Neural-network predictions for materials that may not exist.

Calculations on V(110) on TiB(210) (FeB structure) with ML-r²SCAN+rVV10 (remark: this method failed a lab check) yield a work of separation W_sep of 4.87 J/m2.